ML estimates for possibly hypothetical materials (not simulated directly):

ML-r2SCAN+rVV10 run on interface between Ta (110) and fluorite-structured SrF₂ (110) (remark: this method failed a lab check) finished: work of separation = 0.72 J m⁻²
ML-r2SCAN+rVV10 run on interface between Ag (001) and rock salt-structured TaC (001) (remark: this method failed a lab check) finished: work of separation = 1.67 J m⁻²
ML-r2SCAN+rVV10 run on NiAl(110) on LaPO4(010) (monazite structure) (remark: this method failed a lab check) finished: work of separation = 0.58 J m⁻²
ML-r2SCAN+rVV10 run on interface between Sb (0001) and CuAl2-structured W₂B (101) (remark: this method failed a lab check) finished: work of separation = 2.23 J m⁻²